A fitted model's guesses for known or invented materials

We ran ML-r²SCAN+rVV10 and r²SCAN on Al₄Sb₃As [I-42m] and found that its highest piezoelectric harvester figure of merit is 0.07 GPa. We ran ML-r²SCAN on Zn₂WO₄(TeO₃) [P2₁] and found that its highest piezoelectric harvester figure of merit is 1.85 GPa. We ran ML-r²SCAN+U and HSE06 on YCuO₄ [I4₁22] and found that its highest piezoelectric harvester figure of merit is 0.10 GPa. When Ti4Ir5Sb5 [I-4] is calculated with ML-r²SCAN, the highest piezoelectric harvester figure of merit is 3.26 GPa. When Na₂PtSe₂ [Cmc2₁] is calculated with ML-r²SCAN, the highest piezoelectric harvester figure of merit is 0.16 GPa. When CaScAsSe [P2₁] is calculated with ML-r²SCAN, the highest piezoelectric harvester figure of merit is 0.39 GPa. When sodium thioantimonate(III) [P2₁3] is calculated with ML-r²SCAN+rVV10 and r²SCAN, the highest piezoelectric harvester figure of merit is 0.17 GPa. We ran ML-r²SCAN+rVV10 and r²SCAN on Ga₇Se₁₀ [R32] and found that its highest piezoelectric harvester figure of merit is 0.00 GPa.